# Approximate values from a learned model for materials that may not exist (not simulated directly)

ML-r²SCAN+rVV10 with HSE06 band edges predicts that Ag(001) deposited on spinel-type MgAl2O4(001) has an n-type Schottky barrier of 3.04 eV.

an ML model of the study of adsorption in HSE06+D4 (starting from r²SCAN's structures) gives the (110) surface plane of ZrSi2Sb2Te2Pd21S2 (No. 107) an adsorption energy ΔE_S calculated with HSE06+D4 of -1.49 eV.

ML-r²SCAN+U predicts that Li2Ni(SeO4)2·2H2O (No. 2) (remark: without LO-TO splitting) has an ω_max(Γ) of 3553 cm-1.

ML-r²SCAN+rVV10 predicts that single-layer PdS2 contacted by Au(111) has a work of adhesion W_adh for rigid separation of 0.69 J/m2.

ML-r²SCAN predicts that Be3CaO4 (No. 185) (T = 300 K) has an isotope-pure lattice thermal conductivity (LTC) of 13.2 W/m-K.

ML-GGA-PBEsol gives Ba5Si2Te (No. 140) a shear modulus of 14.9 GPa.

ML-r²SCAN with HSE06 band edges predicts that substitutional N on the O site (NO) in BiGa3(BO3)4 (No. 155) (remark: further charges may be stable) has a transition level ε(0/1-) measured from the VBM of 1.72 eV.

ML-r²SCAN+rVV10 gives single-layer PtSe2 contacted by WSi2(110) a work of adhesion W_adh for rigid separation of 1.24 J/m2.